Surrogate-model predictions

{"compound": "tetragonal CuAu (101) grown on orthorhombic PtSi (101)", "method": "surrogate r²SCAN+rVV10", "interface separation energy [J/m2]": 2.49}
{"compound": "film of Sr (111) on B-terminated MgB2 (10−14)", "method": "surrogate r²SCAN+rVV10", "remark": "this method has passed no lab check, and failed one on pairs that react", "work of interfacial separation per unit area [J/m2]": 1.75}
{"compound": "rhombohedral TlBiS2 (10-11) grown on rhombohedral RbHoS2 (10-11)", "method": "surrogate r²SCAN+rVV10", "interface separation energy [J/m2]": 0.89}
{"compound": "P4/nmm BaHfN2(001) on Pnma Sb2Se3(101)", "method": "surrogate r²SCAN+rVV10", "interface separation energy [J/m2]": 0.53}
{"compound": "I4/mcm Zr2Ni(110) on P-3m1 SrMg2Sb2(0001)", "method": "surrogate r²SCAN+rVV10", "remark": "this method failed a lab check: work of separation", "interface separation energy [J/m2]": 1.94}
{"compound": "orthorhombic V2B3 (111) grown on cubic BaF2 (111)", "method": "surrogate r²SCAN+rVV10", "remark": "this method failed a lab check: work of separation", "interface separation energy [J/m2]": 0.75}
{"compound": "F-43m CuI(110) on Pnnm FeSe2(101)", "method": "surrogate r²SCAN+rVV10", "interface separation energy [J/m2]": 0.32}
{"compound": "monoclinic Bi2Se3O10 (100) grown on monoclinic Bi2O3 (10-1)", "method": "surrogate r²SCAN+rVV10", "interface separation energy [J/m2]": 0.58}